orthorhombic NaAlF4 in No. 63
functional: ML-r²SCAN+U and HSE06
electronic permittivity: 1.86

cubic SrF2(110)/cubic MgAl2O4(110) interface
functional: ML-r²SCAN+rVV10
remark: this method failed a lab check
work of separation: 1.09 J/m²

V5B4 in Pmma
functional: ML-r²SCAN
predicted band gap: 0.00 eV

hexagonal BaSr10Al2Ag9 in No. 191
functional: ML-r²SCAN
shear modulus: 12.5 GPa

Zn0.75Cd0.25Te/Hg0.4375Cd0.5625S0.625Se0.375 on InP(001)
functional: ML-HSE06+SOC
remark: this method failed a lab check
electron barrier from the first layer into the second: -1.58 eV

In0.6875Al0.125Ga0.1875As0.5Sb0.5/Ga0.9375Al0.0625Sb heterostructure grown on GaSb(001)
functional: ML-HSE06+SOC
remark: this method failed a lab check
hole barrier from the first layer into the second: -0.23 eV

CsAlTe3 in P21/c, Al and Cs on each other's sites, charge: 0
functional: ML-r²SCAN+rVV10
energy to exchange two nearby atoms: 2.78 eV

PbTiO3/BiSc0.75Al0.25O3 heterostructure grown on NaNbO3(001)
functional: an ML model of a dielectric-dependent hybrid+SOC
remark: this method failed a lab check
hole barrier from the first layer into the second: 0.20 eV

monoclinic Ba3PtZrS6 in No. 9
functional: ML-r²SCAN
hole mass: 3.3 m_e

Pnma SrCaSi(001) on Ccce AuSn4(010)
functional: ML-r²SCAN+rVV10
remark: this method failed a lab check
work of separation: 1.42 J/m²

fcc Pt(111) contact to α-ThSiO4(100)
functional: ML-r²SCAN+rVV10 with HSE06 band edges
remark: this method failed a lab check
electron barrier: 3.62 eV

orthorhombic LaTe2H8S5 in No. 25
functional: ML-HSE
predicted band gap: 0.30 eV